Q: What does ML-r²SCAN give for FeRuBSn in F4̄3m, cubic?
A: The plasma frequency ω_p is 3.19 eV.

Q: What does ML-r²SCAN with HSE06 band edges give for ScNi on β-Ga2O3(-201) (remark: this method failed a lab check)?
A: The φ_Bn is -0.35 eV.

Q: What does ML-r²SCAN+rVV10 with HSE06 band edges give for Ag (110) (Fm3̄m)/Ca₂Sn (100) (Pnma), lattice match 2 (remark: this method failed a lab check)?
A: The φ_Bn is 0.32 eV.

Task: estimate the ML-r²SCAN result for Ba₂CuRu₂O₇ in C2/c, monoclinic.
Answer: valence-band hole effective mass 5.0 m_e

Q: What does ML-r²SCAN+rVV10 give for Ag₄SCl₂ in Fd3̄m, cubic?
A: The valence-band hole effective mass is 1.37 m_e.

Q: What does ML-r²SCAN+rVV10 give for SiSe₂ (010) (Ibam) with a BaAg₅ (101̄0) (P6/mmm) overlayer (remark: this method failed a lab check)?
A: The work per unit area to separate the interface into two free surfaces is 0.61 J/m2.

Q: What does ML-HSE give for a vacant cesium site in ordered Cs₂Te₀.₂₅Se₀.₇₅ in P4̄2₁m, tetragonal (remark: further charges may be stable)?
A: The transition level ε(0/-1) measured from the VBM is 0.67 eV.

Task: estimate the ML-r²SCAN+rVV10 with HSE06 band edges result for the TmN (100) (Fm3̄m)/WO₃ (001) (P4/nmm) heterojunction (remark: 4f levels left out).
Answer: barrier height for holes going from TmN to WO₃ 1.96 eV

Task: estimate the ML-r²SCAN+rVV10 result for SiC (110) (F4̄3m) with a Na (100) (Im3̄m) overlayer (remark: this method failed a lab check).
Answer: work per unit area to separate the interface into two free surfaces 1.31 J/m2

Q: What does ML-r²SCAN+rVV10 with HSE06 band edges give for a lithium-on-zinc substitution in Ba₁₆Zn₃Bi₃Sb₆P₃ in P1, triclinic (defect formation energy minimized over growth conditions) (remark: further charges may be stable)?
A: The formation energy (E_F = E_g/2) is 0.35 eV.

Q: What does ML-r²SCAN give for the (101) surface of HgZn7In8P8S8 in P1?
A: The surface energy γ is 0.60 J/m2.

Q: What does ML-r²SCAN give for the (111) LiRh₂Bi surface in Fm3̄m, cubic?
A: The electron work function is 3.36 eV.